Surrogate-model predictions

sinoite (disilicon dinitride oxide), Hf substituting for Si complexed with Al substituting for Si by ML-HSE06 → E_bind for Al_Si′ + Hf_Si′′ ⇌ (Al_Si–Hf_Si)′′′ (isolated defects minus complex) -0.98 eV
alpha-gallium nitride, Nb substituting for Ga complexed with Mn substituting for Ga by ML-estimated HSE06 (remark: shallow levels aren't counted) → charge-state transition level (1+/0) referenced to the VBM 2.45 eV
4H-silicon carbide (P63mc), Si vacancy complexed with Ga substituting for C by estimated HSE06 → E_bind for Ga_C^{•} + V_Si^{×} ⇌ (Ga_C–V_Si)^{•} (isolated defects minus complex) 3.96 eV
wurtzite AlN (P63mc), Ba on Al's site next to Be on Al's site by ML-predicted HSE06 → E_bind for Ba_Al′ + Be_Al′ ⇌ (Ba_Al–Be_Al)′′ (isolated defects minus complex) -0.02 eV
diamond-cubic Ge (Fd-3m), Bi on Ge's site next to interstitial Be by ML-estimated HSE06 → E_bind for Bi_Ge^{•} + Be_i^{×} ⇌ (Bi_Ge–Be_i)^{•} (isolated defects minus complex) 0.44 eV
antiferrodistortive STO, Ta substituting for Ti complexed with Re substituting for Sr by surrogate HSE06 → E_bind for Fermi level at the host's own trapped hole's level (isolated defects minus complex) -0.09 eV
sphalerite zinc selenide, Ti substituting for Zn complexed with Nb substituting for Zn by ML-predicted HSE06 (remark: shallow levels aren't counted) → charge-state transition level (1+/0) referenced to the VBM 1.9 eV
alpha-quartz germania, Ti substituting for Ge complexed with Ga substituting for O by ML-HSE06 (remark: shallow levels aren't counted) → charge-state transition level (4+/3+) referenced to the VBM 0.51 eV
o-hafnia (Pca21), Ta substituting for Hf complexed with As substituting for O by ML-predicted HSE06 → E_bind for As_O′ + Ta_Hf′ ⇌ (As_O–Ta_Hf)′′ (isolated defects minus complex) 0.7 eV
α-quartz SiO2 (P3221), Sr on Si's site next to interstitial H by ML-estimated HSE06 (remark: shallow levels aren't counted) → charge-state transition level (1-/3-) referenced to the VBM 7.52 eV
α-Al2O3 (R-3c), S on O's site next to interstitial O by estimated HSE06 (remark: shallow levels aren't counted) → charge-state transition level (2+/1+) referenced to the VBM 2.2 eV
cubic yttria, H in an interstitial position complexed with Ga substituting for Y by ML-estimated HSE06 (remark: shallow levels aren't counted) → charge-state transition level (2+/1+) under the CBM 5.24 eV